Cr1 O6 Sb1 Sn1 (P4_2nm)
functional: ML-r²SCAN+U
average linear thermal expansion coefficient at 300 K: 3.8 ppm/°C

HoScO3 (Cc)
functional: ML-r²SCAN, quasi-harmonic to first order
αV/3 at 300 K (r2SCAN): 7.3 ppm/°C

Ba1 Hg1 Mn7 O16 (Cc)
functional: ML-r²SCAN+U
average linear thermal expansion coefficient at 300 K: 6.4 ppm/°C

Ga1 Sc1 (I4_1/amd)
functional: ML-r²SCAN, quasi-harmonic to first order
αV/3 at 300 K (r2SCAN): 12.2 ppm/°C

GdAG garnet
functional: ML-r²SCAN
average linear thermal expansion coefficient at 300 K: 6.6 ppm/°C

dihafnium selenide (P6_3/mmc)
functional: ML-r²SCAN, quasi-harmonic to first order
αV/3 at 300 K (r2SCAN): 7.4 ppm/°C

B1 cerium monocarbide
functional: ML-r²SCAN, quasi-harmonic to first order
αV/3 at 300 K (r2SCAN): 9.7 ppm/°C

rubidium superoxide (I4/mmm)
functional: ML-r²SCAN+rVV10, quasi-harmonic to first order
αV/3 at 300 K (r2SCAN): 34.8 ppm/°C

Bi1 Mg12 (I4/mmm)
functional: ML-r²SCAN, quasi-harmonic to first order
αV/3 at 300 K (r2SCAN): 20.6 ppm/°C

C6 Mn1 Ni1 Tc6 Y1 (I-4m2)
functional: ML-r²SCAN
average linear thermal expansion coefficient at 300 K: 5.8 ppm/°C

LuGa3O6 (R-3m)
functional: ML-r²SCAN
average linear thermal expansion coefficient at 300 K: 6.2 ppm/°C

Ag1 Ga1 S4 Zn2 (Pmn2_1)
functional: ML-r²SCAN
average linear thermal expansion coefficient at 300 K: 7.9 ppm/°C